{"compound": "rhombohedral KInSnP₂", "space_group": "R3m, No. 160", "system": "C_P center", "method": "ML-HSE06", "remark": "further charges may be stable", "acceptor level (0/−) above E_v [eV]": 0.09}
{"compound": "orthorhombic Hf₂Cu₂Sn (100)", "space_group": "Cmmm, No. 65", "method": "ML-r2SCAN+rVV10", "workfunction [eV]": 4.30}
{"compound": "amorphous Ni-La (22 at.% La, balance Ni)", "method": "ML-r2SCAN", "remark": "a learned potential made the glass; the modulus is about 15% above a fully relaxed glass's", "modulus of elasticity in tension [GPa]": 71}
{"compound": "amorphous Si29Ge26Al23B22 oxide", "method": "ML-r2SCAN+rVV10", "remark": "a learned potential made the glass", "modulus of elasticity in tension [GPa]": 56}
{"compound": "TaGe₂/β-Ga₂O₃ (010) Schottky junction", "method": "ML-r2SCAN with HSE06 band edges", "remark": "this method failed a lab check", "n-type barrier height [eV]": 0.53}
{"compound": "monoclinic RuWO₅", "space_group": "Cc, No. 9", "system": "O hopping between interstitial positions, path: the easiest", "method": "ML-r2SCAN+rVV10 on a learned potential's paths", "activation barrier for hopping [eV]": 0.93}
{"compound": "CaZrO3/LaAl0.75Y0.25O3 on PrScO3(001)", "method": "an ML model of a dielectric-dependent hybrid + spin-orbit coupling", "remark": "this method failed a lab check", "conduction band lineup (LaAl₀.₇₅Y₀.₂₅O₃ measured from CaZrO₃) [eV]": 0.52}
{"compound": "monoclinic BeZnSiSnAs₄", "space_group": "C2, No. 5", "system": "carriers: holes", "method": "ML-HSE06 with spin-orbit coupling where it matters, averaged at 300 K, over all directions", "direction-averaged hole mass from HSE06 [mₑ]": 0.34}
{"compound": "amorphous SiTaScON (29.5 at.% Si, 2.4 at.% Ta, 2.4 at.% Sc, 59.8 at.% O and 5.9 at.% N)", "method": "ML-HSE06", "remark": "a learned potential made the glass", "estimated band gap E_g including band-tail states [eV]": 4.57}
{"compound": "cubic Sc₃TaO", "space_group": "Pm3̄m, No. 221", "method": "ML-r2SCAN+rVV10", "bulk modulus B_0 [GPa]": 114}
{"compound": "cubic AgCl (100)/orthorhombic SrV₂O₆ (100) interface", "method": "ML-r2SCAN+rVV10", "remark": "this method failed a lab check", "ideal work of separation (W_sep) [J/m²]": 0.28}
{"compound": "tetragonal Li₄Mn₉Fe₂GeO₁₆", "space_group": "P4̄m2, No. 115", "method": "ML-r2SCAN+U", "remark": "without LO-TO splitting", "highest phonon wavenumber at q = 0 (without LO–TO splitting) [cm^-1]": 654}
{"compound": "trigonal Ba₃SrInSi₂Ge₂", "space_group": "P3m1, No. 156", "method": "ML-r2SCAN", "remark": "without LO-TO splitting", "highest phonon wavenumber at q = 0 (without LO–TO splitting) [cm^-1]": 348}
{"compound": "amorphous HfBaSiLaON (22 at.% Hf, 10.6 at.% Ba, 7.9 at.% Si, 3.5 at.% La, 16.2 at.% O and 39.7 at.% N)", "method": "ML-r2SCAN+rVV10", "remark": "a learned potential made the glass", "dens. [g/cm^3]": 7.23}
{"compound": "monoclinic Y₃In₅Se₁₂ (101̄)", "space_group": "P2₁/m, No. 11", "system": "from the bulk band edges", "method": "ML-r2SCAN", "VBM depth below vacuum [eV]": 5.89}
{"compound": "monoclinic PbY₂Ge₂Se₈", "space_group": "Cc, No. 9", "method": "ML-HSE06", "estimated energy gap [eV]": 2.29}